Machine-learning estimates, not calculations

Task: estimate the ML-r2SCAN+rVV10 result for P63mc InN(10-10)/Pnma MoO3(100).
Answer: interface separation energy 0.54 J/m²

Task: estimate the ML-r2SCAN+rVV10 result for Fm-3m Ac(111)/I4/mmm Pa(110).
Answer: interface separation energy 2 J/m²

Q: What does ML-r2SCAN+rVV10 give for Fm-3m NaI(100)/P-421m BaS3(001)?
A: The interface separation energy is 0.21 J/m².

Task: estimate the ML-r2SCAN+rVV10 result for I41/a CaMoO4(001)/P42/nmc ZrO2(001).
Answer: interface separation energy 1.68 J/m²

Q: What does ML-r2SCAN+rVV10 give for P-3m1 Mg3Nb6O11(10-10) on Fddd RuAl2(111)?
A: The interface separation energy is 2.36 J/m².

Task: estimate the ML-r2SCAN+rVV10 result for Pm-3m TaIr3(100)/Fm-3m ThSe(100).
Answer: interface separation energy 3.26 J/m²

Q: What does ML-r2SCAN+rVV10 give for R-3c LaCuO3(11-20)/R-3 BiI3(01-12) (remark: this method failed a lab check: work of separation)?
A: The interface separation energy is 0.4 J/m².

Q: What does ML-r2SCAN+rVV10 give for Fm-3m HfO2(111)/P-3m1 Nd2O2Se(0001)?
A: The interface separation energy is 1.27 J/m².

Q: What does ML-r2SCAN+rVV10 give for Im-3m Na(110)/P213 CoSi(110)?
A: The interface separation energy is 1.5 J/m².

Q: What does ML-r2SCAN+rVV10 give for I-42d CuBS2(103)/Fdd2 PdF4(100)?
A: The interface separation energy is 1.42 J/m².

Task: estimate the ML-r2SCAN+rVV10 result for a film of CuZn(110) on C40-structured VSi2(11−21) (remark: this method has passed no lab check, and failed one on pairs that react).
Answer: work of interfacial separation per unit area 2.3 J/m²

Task: estimate the ML-r2SCAN+rVV10 result for Pm-3m LaCd(100) on Fm-3m Rh(110).
Answer: interface separation energy 4.68 J/m²